# Output of a DFT surrogate for materials that may not exist (not first-principles results)

Within ML-HSE06 with spin–orbit coupling, InAs0.9375P0.0625/In0.0625Al0.9375As0.0625Sb0.9375 on InAs(110) (remark: this method failed a lab check) is found to have a conduction band offset ΔEc (positive if lower in InAs0.9375P0.0625) of 1.32 eV.
Ta8CaO14 [#7] was studied in ML-r2SCAN, where its estimated VBM–CBM gap equals 0.34 eV.
Sc8Te3 [#166] was studied in ML-HSE06, where its estimated VBM–CBM gap equals 0.00 eV.
Within ML-HSEsol, Nb3Ta2Na5Te10 [#42] is found to have an ε_inf of 11.5.
the junction between KSb0.25Nb0.75O3 and AgSbO3 on a (001) NaNbO3 substrate was studied in an ML model of a dielectric-dependent hybrid with spin–orbit coupling (remark: this method failed a lab check), where its valence band offset ΔEv (positive if lower in AgSbO3) equals -0.95 eV.
Within ML-r2SCAN+rVV10, the Sr–O antisite pair in Ta6Sr4O19 [#197] (charge: 0) is found to have an antisite pair formation energy (nearby sites) of 6.59 eV.
Within ML-r2SCAN+U, Sr4PuNpTl6O12 [C2/m] is found to have an estimated VBM–CBM gap of 1.24 eV.
HgNa2O2 [#139] was studied in ML-r2SCAN, where its ε_elec from r2SCAN equals 3.37.
ZnPt6La2 [#164] was studied in ML-r2SCAN, where its free-carrier plasma frequency equals 3.46 eV.
amorphous Si0.61Ca0.25B0.14O1.68 was studied in ML-r2SCAN with HSE06's shift (remark: a learned potential made the glass; this method failed a lab check), where its estimated band gap energy by the Tauc method equals 6.80 eV.
Within ML-r2SCAN, the (1-10) face of VSeF [#2] is found to have an electron work function of 5.33 eV.
Within ML-HSE06 with spin–orbit coupling, the junction between Ga0.1875Al0.8125As and MgSe0.75S0.25 on a (110) In0.3125Al0.6875P substrate (remark: this method failed a lab check) is found to have a valence band offset ΔEv (positive if lower in MgS0.25Se0.75) of 1.64 eV.
CdRbBr2F [#11] was studied in ML-r2SCAN+rVV10, where its static dielectric constant equals 6.8.
Within ML-BEEF-vdW, on RPBE's structures, the (110) face of GaBe2Ti2 [#65] is found to have a BEEF-vdW-computed energy of adsorption for CO of -2.51 eV.
Within ML-r2SCAN, WNb4Ge3 [#140] is found to have a G-modulus of 104 GPa.
Li4AlB2 [P-6m2] was studied in ML-r2SCAN, where its E_f equals -0.07 eV/atom.